Q: What does ML-r2SCAN+D3 give for GeSiTeS glass (atomic ratio Ge:Si:Te:S = 20:22:14:44) (remark: a learned potential made the glass)?
A: The estimated band gap Eg excluding band-tail states is 1.9 eV.

Q: What does ML-r2SCAN+D3 give for GeSiSbSeS glass (atomic ratio Ge:Si:Sb:Se:S = 14:25:10:8:43) (remark: a learned potential made the glass)?
A: The estimated band gap Eg excluding band-tail states is 1.9 eV.

Q: What does ML-HSE06 give for Ge–Ta–O glass (29.9 at.% Ge, 3 at.% Ta and 67.2 at.% O) (remark: a learned potential made the glass)?
A: The estimated band gap Eg including band-tail states is 4.9 eV.

Task: estimate the ML-r2SCAN result for amorphous As71Ta21Sc8 oxide (remark: a learned potential made the glass).
Answer: estimated band gap Eg including band-tail states 3.5 eV

Task: estimate the ML-r2SCAN result for Al–Ge–O glass (30.8 at.% Al, 7.7 at.% Ge and 61.5 at.% O) (remark: a learned potential made the glass).
Answer: estimated band gap Eg including band-tail states 3.8 eV

Task: estimate the ML-r2SCAN+D3 result for As₂₀Ga₄₁S₃₉ glass (remark: a learned potential made the glass).
Answer: estimated band gap Eg excluding band-tail states 2.0 eV

Q: What does ML-HSE06 give for GeTeSe glass (atomic ratio Ge:Te:Se = 34:12:54) (remark: a learned potential made the glass)?
A: The estimated band gap Eg excluding band-tail states is 1.9 eV.

Q: What does ML-HSE06 give for Si–Ti–O glass (25.3 at.% Si, 8 at.% Ti and 66.7 at.% O) (remark: a learned potential made the glass)?
A: The estimated band gap Eg including band-tail states is 5.0 eV.

Task: estimate the ML-r2SCAN+D3 result for amorphous Ge29Sb10Si9Se52 (remark: a learned potential made the glass).
Answer: estimated band gap Eg excluding band-tail states 1.5 eV

Q: What does ML-HSE06 give for Si–Ti–La–O–N glass (32.32 at.% Si, 1.74 at.% Ti, 0.7 at.% La, 57.42 at.% O and 7.83 at.% N) (remark: a learned potential made the glass)?
A: The estimated band gap Eg including band-tail states is 3.9 eV.

Q: What does ML-HSE06 give for amorphous Mg46Si32Ta22 oxide (remark: a learned potential made the glass)?
A: The estimated band gap Eg including band-tail states is 5.2 eV.

Task: estimate the ML-HSE06 result for GeTe glass (atomic ratio Ge:Te = 11:89) (remark: a learned potential made the glass).
Answer: estimated band gap Eg excluding band-tail states 1.2 eV